Within ML-PBEsol, C5ScZr5 in #12 is found to have a density of states at the Fermi level of 0.263 per eV per atom.
Within ML-r2SCAN, NiRh2S in #225 is found to have a √⟨v_F²⟩ of 2.89 ×10⁵ m/s.
KPd2F5 in Imma was studied in ML-r2SCAN, where its m_h* (∥ c) equals 3.6 m_0.
Within ML-r2SCAN, Y2InP in Cmcm is found to have an absorption cross section per unit volume of a small sphere in water from 700 to 1350 nm of 7.13 μm²/μm³.
MgI2Se8 in P1 was studied in ML-r²SCAN+rVV10, where its dE_g/dP equals -96 meV/GPa.
Within ML-r2SCAN, Ge4Pt2Sc3 in #12 is found to have an absorptive part of the interband relative permittivity at 1.25 eV of 24.3.
Within ML-r2SCAN, CuRh2Ti4Zn in #166 is found to have a bandgap calculated with spin–orbit coupling (SOC) of 0.00 eV.
Within ML-r²SCAN+rVV10 shifted to the HSE06 gap, C13H12O2S2 in #2 is found to have a n_∞ of 1.89.
GaPdRh in #107 was studied in ML-r2SCAN, where its λ × ρ_0 equals 9.3 ×10⁻¹⁶ Ω m².
Within ML-r2SCAN, BHf5N4 in #44 is found to have an elastic modulus c12 of 140 GPa.
Within ML-r²SCAN+rVV10, a film of Os(0001) on orthorhombic perovskite-structured CaTiO3(100) is found to have an interfacial distance of 1.79 Å.
Ga2Se5 in #9 was studied in ML-r²SCAN with spin–orbit coupling, where its SOC-induced spin-splitting parameter α (conduction band) equals 0.1778 eV Å.
Within ML-r2SCAN, I2Ir8Ni21Pt4Ti in #2 is found to have a √⟨v_F²⟩ of 2.16 ×10⁵ m/s.
Within ML-HSE06, LaYMoN4 in P21/m is found to have an electronic part of the polarisability (α_el) of 16.9 Å³ per formula unit.
Mo6Se8Tm in #148 was studied in ML-r2SCAN, where its CIELAB lightness L* equals 72.7.
BiLiSe2 in #160 was studied in ML-r2SCAN, where its lattice vibrational free energy at 50 K equals 22.3 meV per atom.